Read every value below as a machine-learned estimate of what the stated method would give, not as a calculation or measurement. Some random noise has been added.

In surrogate DFT-r2SCAN, the relaxed separation energy per unit area associated with Pt (111) bonded to Li2SiO3 (100) (lithium metasilicate structure) with fluorine at a coverage of 1/2 ML in between (remark: not checked against measurements) is 0.36 J/m².
The surrogate DFT-r2SCAN work of adhesion (energy per area to part the interface into relaxed surfaces, leaving the impurity where the energy is lower) for RuAl (110)/YOF (0001) (rhombohedral oxyfluoride structure) with hydrogen at an areal density of 4.0 nm^-2 between film and substrate (remark: not checked against measurements) is about 0.3 J/m².
In the case of the interface between Co (0001) and N-terminated MoN (11-20) (δ-MoN structure) containing a sheet density of 9.9e14 hydrogen atoms per cm² (remark: this method has passed no lab check, and failed one on pairs that react), the relaxed work of separation (impurity left on the energetically preferred surface) from surrogate r²SCAN+rVV10 is about 1.38 J/m².
Density functional theory with surrogate r²SCAN+rVV10 puts the relaxed work of separation (impurity left on the energetically preferred surface) for Mo5Si3 (101) (W5Si3 structure) coated with Sn (100), with chlorine at 1.00 monolayer coverage at the boundary (remark: this method has passed no lab check, and failed one on pairs that react) at 0.80 J/m².
Within surrogate r²SCAN+rVV10, the separation energy per unit area (after relaxation, impurity kept on the side that minimizes the energy) for the interface between AgMg (110) and ZrO2 (111) (baddeleyite structure) containing 2.0 atoms of fluorine per square nanometre (remark: this method failed a lab check: a work of adhesion's change between two substrates) comes to 1.0 J/m².
According to surrogate r²SCAN+rVV10, the work of separation for Al3Sc (111) on TiSi2 (111) (C54 structure) with a sheet density of 6.7e14 oxygen atoms per cm² between them (remark: this method has passed no lab check, and failed one on pairs that react) equals 1.1 J/m².
Turning to an interface holding hydrogen at 0.57 monolayer coverage between Pb (001) and LiNbO3 (11-20) (lithium niobate structure) (remark: this method failed a lab check: a work of adhesion's change between two substrates), the surrogate r²SCAN+rVV10 relaxed separation work (lower of the values for leaving the impurity on the film or on the substrate) amounts to about 0.2 J/m².
The relaxed separation work (lower of the values for leaving the impurity on the film or on the substrate) obtained with surrogate r²SCAN+rVV10 for Pd (001) on SnO2 (101) (rutile structure) with a sheet density of 1.0e15 oxygen atoms per cm² where the two meet (remark: this method failed a lab check: a work of adhesion's change between two substrates) is 1.54 J/m².
Question: For SrO (001) (rock salt structure) coated with Ag (001), with manganese at 9.1 atoms per nm² at the boundary (remark: not checked against measurements), what is the relaxed work of separation (cost per unit area of detaching the film, with the impurity on the more favourable face) in surrogate DFT-r2SCAN? Answer: 1.51 J/m².
This section concerns the W (110)/MgO (001) (rock salt structure) interface after the addition of oxygen at 1/3 monolayer coverage (remark: this method failed a lab check: a work of adhesion's change between two substrates), whose impurity-modified work of separation in surrogate r²SCAN+rVV10 is about 0.83 J/m².
The surrogate r²SCAN+rVV10 functional places the interfacial work of separation for the Tl (0001)/Na2O (111) (antifluorite structure) junction incorporating carbon at a dose of 1.2e15 cm^-2 (remark: this method failed a lab check: a work of adhesion's change between two substrates) at about 0.5 J/m².
For reference, the surrogate r²SCAN+rVV10 interfacial work of separation for the Pt (111)-on-PbF2 (111) (fluorite structure) interface carrying sulfur at an areal density of 5.0 nm^-2 (remark: this method failed a lab check: a work of adhesion's change between two substrates) is about 0.52 J/m².
Evaluating the relaxed adhesion energy (work per area to split the interface, minimized over which surface keeps the impurity) for Al (001) bonded to Al-terminated AlB2 (0001) (aluminium diboride structure) with a sheet density of 9.7e14 manganese atoms per cm² in between (remark: not checked against measurements) with surrogate DFT-r2SCAN gives 3.3 J/m².
